Estimated by a model fitted to DFT

We ran estimated r2SCAN+rVV10 on the tetragonal Mo5Si3 (101)/hexagonal LiPd (10-11) interface and found that its ideal work of separation is 2.8 J m-2.

We ran estimated r2SCAN+rVV10 on the orthorhombic Cu3Sn (001)/hexagonal WC (10-10) interface and found that its ideal work of separation is 2.4 J m-2.

We ran estimated r2SCAN+rVV10 on Cu(111) on TiB(101) (FeB structure) (remark: this method has passed no lab check, and failed one on pairs that react) and found that its ideal work of separation is 3.1 J m-2.

We ran estimated r2SCAN+rVV10 on the pyrite-type PdAs2 (100)/orthorhombic SrZrO3 (010) interface (remark: this method failed a lab check: work of separation) and found that its ideal work of separation is 0.9 J m-2.

When Al (001) on a B-type pentoxide-structured Ta2O5 (110) substrate is calculated with estimated r2SCAN+rVV10 (remark: this method failed a lab check: a work of adhesion's change between two substrates), the ideal work of separation is 1.1 J m-2.

We ran estimated r2SCAN+rVV10 on the hexagonal Tc (10-10)/cubic La (110) interface and found that its ideal work of separation is 3.3 J m-2.

When the orthorhombic antiperovskite Ba3GeO (010)/trigonal Sm2O2S (01-11) interface is calculated with estimated r2SCAN+rVV10, the ideal work of separation is 1 J m-2.

When Fm-3m CdF2(110) on Pnma Sb2Se3(101) is calculated with estimated r2SCAN+rVV10, the ideal work of separation is 0.6 J m-2.